Surrogate-model predictions

At the ML-estimated r2SCAN+rVV10 level, an I23 Bi12GeO20(100)/I-42d SiO2(110) stack shows a work of separation per unit area of 1.88 J m⁻².